Estimated by a model fitted to DFT

{"formula": "P42/mnm TaO2(100) on R-3m Cs2O(0001)", "xc": "estimated r2SCAN+rVV10", "remark": "this method failed a lab check: work of separation", "work of separation W_sep [J m-2]": 0.6}
{"formula": "Rb₂PtCl₆ (111)/Pd₃P₂S₈ (0001)", "xc": "estimated r2SCAN+rVV10", "work of separation W_sep [J m-2]": 0.1}
{"formula": "Ti₃Al (20-21)/MnSb (10-10)", "xc": "estimated r2SCAN+rVV10", "work of separation W_sep [J m-2]": 2.7}
{"formula": "AgMg (110)–PdCoO₂ (01−11) (delafossite structure) interface", "xc": "estimated r2SCAN+rVV10", "remark": "this method has passed no lab check, and failed one on pairs that react", "work of separation W_sep [J m-2]": 2.6}
{"formula": "HfSi (110)/BaCu₄S₃ (010)", "xc": "estimated r2SCAN+rVV10", "remark": "this method failed a lab check: work of separation", "work of separation W_sep [J m-2]": 1.3}
{"formula": "Sc (0001)–Nb₂C (01−12) (anti-CdI2 structure) interface", "xc": "estimated r2SCAN+rVV10", "remark": "this method has passed no lab check, and failed one on pairs that react", "work of separation W_sep [J m-2]": 3.3}
{"formula": "I222 Ag2BaSnSe4(001) on Fm-3m KF(100)", "xc": "estimated r2SCAN+rVV10", "work of separation W_sep [J m-2]": 0.2}
{"formula": "Cr₃C₂ (001)/Rh₂O₃ (100)", "xc": "estimated r2SCAN+rVV10", "remark": "this method failed a lab check: work of separation", "work of separation W_sep [J m-2]": 3.9}
{"formula": "PdCoO₂ (01-12)/TbVO₄ (100)", "xc": "estimated r2SCAN+rVV10", "remark": "this method failed a lab check: work of separation", "work of separation W_sep [J m-2]": 1.2}
{"formula": "VRh₃ (100)/YScO₃ (100)", "xc": "estimated r2SCAN+rVV10", "remark": "this method failed a lab check: work of separation", "work of separation W_sep [J m-2]": 2.2}
{"formula": "Ra (100)/AlNbO₄ (001)", "xc": "estimated r2SCAN+rVV10", "remark": "this method failed a lab check: work of separation", "work of separation W_sep [J m-2]": 0.6}
{"formula": "I41/amd Mg2NF(001) on Pm-3m CsPbCl3(100)", "xc": "estimated r2SCAN+rVV10", "work of separation W_sep [J m-2]": 0.7}